Values estimated by a neural network for possibly hypothetical materials (not simulated directly)

Task: estimate the ML-r2SCAN+rVV10 result for fcc Ni(100) on top of hexagonal Ru(10$\bar{1}$0).
Answer: shortest distance across 2.36 Å

Task: estimate the ML-r2SCAN+rVV10 result for cubic CoSi$_{2}$(111) on top of tetragonal CuGaSe$_{2}$(101).
Answer: shortest distance across 2.28 Å